Surrogate-model predictions

Crystal, System, Method, "E_bind ((P_{O}-Cu_{i}) (q = +1) formed from P_{O} (q = -1) + Cu_{i} (q = +2), positive means attraction) [eV]"
monoclinic HfO2, Cu at an interstitial site complexed with P substituting for O (Cu_{i}–P_{O}), surrogate DFT-HSE06, 1.31